A fitted model's guesses for possibly hypothetical materials (not first-principles results):

Hf6MnGe2 (P-62m) by ML-r2SCAN -> mean-field transition temperature T_MF 577 K